A fitted model's guesses.

ML-r2SCAN with HSE06's shift run on a-Sc2O3-Nb2O5 (30 mol% Nb2O5, balance Sc2O3) (remark: a learned potential made the glass; this method failed a lab check) finished: predicted optical band gap Eg from the Tauc plot = 4.52 eV
ML-r²SCAN run on MnCoPt2 (space group C2/c) finished: bulk modulus = 191 GPa
ML-r2SCAN+rVV10 with HSE06 band edges run on C2/m Ga2O3(100) on Pmc21 AlInN2(010) [wurtzite (10-10)] finished: valence band step from AlInN2 to Ga2O3 = -1.80 eV
ML-r²SCAN run on Li-doped Al at 900 K finished: GB segregation free energy = -0.20 eV
ML-HSE run on ErBi2O4Cl (space group P4/mmm), interstitial H (remark: further charges may be stable; 4f levels left out) finished: charge-state transition level (+/0) referenced to the VBM = 2.46 eV
ML-r²SCAN run on Ba2NiPdO6 (space group R-3m, No. 166), (01-12) face finished: surface energy σ = 0.73 J m-2
ML-r²SCAN run on AlZn8Cu8Pt7Rh7 (space group F-43m, No. 216) finished: plasma frequency = 4.50 eV
ML-r2SCAN+rVV10 with HSE06 band edges run on Ag(111) in contact with orthorhombic perovskite-structured YAlO3(001) finished: n-SBH = 3.61 eV